rhombohedral DyOF / ML-r²SCAN / in-plane (ab) hole effective mass: 2.33 m_0
CsLiHgH3S3 (I4/mmm) / ML-r²SCAN+rVV10 / in-plane (ab) hole effective mass: 2.27 m_0
InAsO4 (P3121) / ML-r²SCAN+U / in-plane (ab) hole effective mass: 10.2 m_0
CeMnF4 (P3m1) / ML-r²SCAN+U / in-plane (ab) hole effective mass: 46 m_0
Cs3Ca8I4N3Cl6 (I4/mmm) / ML-r²SCAN+rVV10 / in-plane (ab) hole effective mass: 1.74 m_0
Rb3Li3Te3As4 (R-3m) / ML-r²SCAN+rVV10 / in-plane (ab) hole effective mass: 0.64 m_0
RaLi2GeS4 (I-42m) / ML-r²SCAN / in-plane (ab) hole effective mass: 1.11 m_0
Sr(NO3)2 (R-3) / ML-r²SCAN / in-plane (ab) hole effective mass: 7.9 m_0
RbK2H3 (P-3m1) / ML-r²SCAN+rVV10 / in-plane (ab) hole effective mass: 1.70 m_0
CrTiBeO6 (P42nm) / ML-r²SCAN+U / in-plane (ab) hole effective mass: 1.44 m_0
Ba15CaMg15CuO32 (P4/mmm) / ML-r²SCAN / in-plane (ab) hole effective mass: 7.5 m_0
Er2O2Se (I4/mmm) / ML-r²SCAN / in-plane (ab) hole effective mass: 0.39 m_0
NaEu(SO4)2 (P-4n2) / ML-r²SCAN / in-plane (ab) hole effective mass: 11.6 m_0
GdCu2InO4 (P-3m1) / ML-r²SCAN / in-plane (ab) hole effective mass: 2.48 m_0
Mg2HgO2F2 (I4/mmm) / ML-r²SCAN / in-plane (ab) hole effective mass: 1.06 m_0
SrPdO3 (P63mc) / ML-r²SCAN / in-plane (ab) hole effective mass: 4.6 m_0
NiTiTeO6 (P-3) / ML-r²SCAN+U / in-plane (ab) hole effective mass: 7.2 m_0
LiNi3RuO6 (R-3c) / ML-r²SCAN / in-plane (ab) hole effective mass: 3.3 m_0
In4Ga2Se6O3 (I41md) / ML-r²SCAN+rVV10 / in-plane (ab) hole effective mass: 0.86 m_0
AlHfNbO6 (P-31c) / ML-r²SCAN / in-plane (ab) hole effective mass: 4.1 m_0
Ag2CdI4 (I-42m) / ML-r²SCAN+rVV10 / in-plane (ab) hole effective mass: 1.10 m_0
LaAlTeO6 (P-31c) / ML-r²SCAN / in-plane (ab) hole effective mass: 5.1 m_0
CaHf(SeO4)3 (R3c) / ML-r²SCAN / in-plane (ab) hole effective mass: 16.0 m_0
K3AgMo2O8 (P-3m1) / ML-r²SCAN / in-plane (ab) hole effective mass: 11.6 m_0